Values estimated by a neural network for real and hypothetical materials (not first-principles results)

formula  space group  system  functional  remark  result
Rb2TeOF4  Cmcm  -  ML-r2SCAN  -  mh 21 mₑ
amorphous silicon aluminum boron oxynitride (Si0.92Al0.04B0.04O0.674N0.858)  -  -  ML-r2SCAN+rVV10  a learned potential made the glass  energy of formation -1.8 eV/atom
monolayer SnO on Nb(100)  -  -  ML-r2SCAN+rVV10 with HSE06 band edges  this method failed a lab check  n-type barrier height 1.9 eV
Sn  P63/mmc  dilute Ti solute  ML-r2SCAN  -  heat of solution with respect to the pure elemental solute 1.2 eV